Estimates, from a fitted model

For each compound: ML-estimated energy gap [electron-volts]; ML-estimated highest phonon frequency [cm⁻¹]; ML-estimated average atomic volume [Å³ per atom]; ML-estimated Debye temperature [K]; ML-estimated enthalpy of formation [eV/atom]
SrSF, 2.77, 506, 19.68, 325, -2.95
InTlTe2O6 (Pbca, no. 61), 3.58, 737, 16.73, 229, -1.28
CdNa2Se2, 2.33, 209, 25.4, 221, -1.02
La0.98Fe0.98Co0.02O3, 2.06, 652, 12.05, 463, -2.85
MoBi2Eu2O9, 2.83, 815, 14.44, 305, -2.40
Cs2.95Rb0.05NdCl6, 6.28, 252, 38.8, 143, -2.45
FeC4Cl2O4, 3.86, 1887, 18.46, 225, -0.75
Nb0.3V0.7OBr3, 1.49, 836, 26.8, 144, -1.32
Ag2Cd3Si2O8, 2.95, 923, 13.22, 314, -1.83
GdBSb1.9Bi0.1O8, 3.26, 1084, 12.45, 397, -2.32
InTaS4, 1.53, 397, 21.7, 229, -0.90
Sr0.99Ho0.01TiO3 (P4mm, no. 99), 3.25, 578, 11.93, 504, -3.48
ordered Na1.5Li0.5SnO3, 4.21, 620, 11.47, 479, -2.01
B6H12PbC10O8, 2.99, 3465, 10.78, 287, -0.76
Mo0.82Si0.18S0.18Se1.82, 1.06, 522, 20.5, 259, -0.71
LiPS0.3O2.7, 6.07, 1176, 12.75, 456, -2.42
Al0.04In0.96Se, 1.33, 285, 28.5, 174, -0.62
magnesium selenate (MgSeO4), 5.28, 976, 12.03, 482, -1.67
Cs2.96Tl0.04ErCl6, 6.33, 262, 37.2, 145, -2.45
Ga2BaSiSe6, 2.82, 447, 26.1, 220, -1.09
Cu2ZnSnS0.59Se3.41, 1.09, 309, 22.5, 254, -0.49
Ag3EuF6, 3.13, 460, 15.11, 192, -2.25
Ge0.12Sn0.88Sb2Te4, 0.35, 163, 31.7, 168, -0.21
Ga8Cd2Sc2P8Se5, 1.96, 386, 22.0, 292, -0.78